Machine-learning estimates, not calculations

AlN(10-10) covered by Fe(100) by ML-r²SCAN+rVV10 (remark: this method failed a lab check: work of separation) → interface separation energy 2.08 J m-2
Mo(110) covered by NdSb(100) by ML-r²SCAN+rVV10 → interface separation energy 2.44 J m-2
NiSb₂(010) covered by FeAl₆(001) by ML-r²SCAN+rVV10 → interface separation energy 1.78 J m-2
BaAg₅(0001) covered by PtTe(0001) by ML-r²SCAN+rVV10 → interface separation energy 1.13 J m-2
Pb(100) covered by Pt₆Si₅(001) by ML-r²SCAN+rVV10 → interface separation energy 1.83 J m-2
I4/m Ta4N5(100) on Fm-3m PbS(100) by ML-r²SCAN+rVV10 (remark: this method failed a lab check: work of separation) → interface separation energy 1.75 J m-2
Li₂S(110) covered by PdSe₂(001) by ML-r²SCAN+rVV10 → interface separation energy 0.35 J m-2
Ti(0001) on a C(110) (diamond type) substrate by ML-r²SCAN+rVV10 (remark: this method failed its lab check) → work of interfacial separation per unit area 6.44 J m-2
LaSeF(10-10) covered by LiBr(100) by ML-r²SCAN+rVV10 → interface separation energy 0.38 J m-2
SrF₂(110) covered by V₃B₂(110) by ML-r²SCAN+rVV10 (remark: this method failed a lab check: work of separation) → interface separation energy 1.21 J m-2
Pm-3m TbZn(100) on F-43m CuI(110) by ML-r²SCAN+rVV10 (remark: this method failed a lab check: work of separation) → interface separation energy 1.83 J m-2
TiRe(100) covered by Co₂MnSi(110) by ML-r²SCAN+rVV10 → interface separation energy 4.8 J m-2